crystal  space group  system  functional  formation energy of a pair of neighbouring anti-site defects [eV]
Zr2AlGe3  Amm2, No. 38  Ge–Zr antisite pair, charge: 0  ML-r2SCAN meta-GGA  3.13
Ca5Ge5O13  C2/c  Ge and Ca on each other's sites, charge: 0  ML-r²SCAN+U  2.51
magnesium orthosilicate  Imma, No. 74  Mg–O antisite pair, charge: 0  ML-r2SCAN meta-GGA  11.37
Sc3TaN  Pm-3m, No. 221  Ta–Sc antisite pair, charge: 0  ML-r2SCAN meta-GGA  1.33
strontium aluminate  Pnma, No. 62  Sr–Al antisite pair, charge: 0  ML-r2SCAN meta-GGA  4.97
CdMgSi2As4  I-4, No. 82  Cd–Mg antisite pair, charge: 0  ML-r2SCAN meta-GGA  -0.02
tin(II) sulfide  Pnma, No. 62  S–Sn antisite pair, charge: 0  ML-r²SCAN+rVV10  3.72
LuMgTiH7  C2221, No. 20  Lu–Mg antisite pair, charge: 0  ML-r²SCAN+rVV10  0.90
TiAg3Sc12  P4/mmm, No. 123  Ag–Sc antisite pair, charge: 0  ML-r2SCAN meta-GGA  0.57
Al2In2Si4Te7Se7  P21/c  In and Si on each other's sites, charge: 0  ML-r2SCAN meta-GGA  0.88
In3TlP4  P-43m, No. 215  Tl–In antisite pair, charge: 0  ML-r2SCAN meta-GGA  0.00
Y3Ge4  Cmcm, No. 63  Ge–Y antisite pair, charge: 0  ML-r2SCAN meta-GGA  3.45
Mg4In11  P-1, No. 2  In–Mg antisite pair, charge: 0  ML-r2SCAN meta-GGA  0.12
Y6Si3SeS2  C2/m, No. 12  Si–Y antisite pair, charge: 0  ML-r2SCAN meta-GGA  7.21
SbO(PO4)  P212121, No. 19  P–Sb antisite pair, charge: 0  ML-r2SCAN meta-GGA  3.42
Be2Ge2As3P  C2, No. 5  Be–Ge antisite pair, charge: 0  ML-r2SCAN meta-GGA  0.84
P-copper tungsten sulfide  -  W–S antisite pair, charge: 0  ML-r2SCAN meta-GGA  9.33
Mg3ZnTe4  P-43m, No. 215  Mg–Zn antisite pair, charge: 0  ML-r²SCAN+rVV10  -0.08
La4RuSe3  P2/c, No. 13  La–Se antisite pair, charge: 0  ML-r2SCAN meta-GGA  5.53
HfZr2Ga2  P4/mbm, No. 127  Ga–Zr antisite pair, charge: 0  ML-r2SCAN meta-GGA  3.06
HfMg2  Pmma  Mg and Hf on each other's sites, charge: 0  ML-r2SCAN meta-GGA  0.73
Sc3Ge  Pm-3n  Ge and Sc on each other's sites, charge: 0  ML-r2SCAN meta-GGA  2.41
Mn2CoAs3  P63/mmc  Mn and As on each other's sites, charge: 0  ML-r2SCAN meta-GGA  2.60
ZrAl3  I4/mmm  Al and Zr on each other's sites, charge: 0  ML-r2SCAN meta-GGA  2.65
Co3CuC  Pm-3m, No. 221  Co–Cu antisite pair, charge: 0  ML-r2SCAN meta-GGA  0.88
SiSnGe2O4  Ima2  Ge and Si on each other's sites, charge: 0  ML-r2SCAN meta-GGA  2.50
BaCu2Ni2O5  I4mm, No. 107  Cu–Ba antisite pair, charge: 0  ML-r2SCAN meta-GGA  2.92
MnInGe  P4/nmm, No. 129  In–Ge antisite pair, charge: 0  ML-r2SCAN meta-GGA  0.59
Cu2BeSiS4  I-42m, No. 121  Be–Cu antisite pair, charge: 0  ML-r2SCAN meta-GGA  0.13
LaPd4Sn2  I4/mcm  Pd and Sn on each other's sites, charge: 0  ML-r2SCAN meta-GGA  1.49
MgAg  Pnma  Ag and Mg on each other's sites, charge: 0  ML-r2SCAN meta-GGA  0.76
Sr2Ru3Cu5  Ibam, No. 72  Cu–Ru antisite pair, charge: 0  ML-r2SCAN meta-GGA  -0.02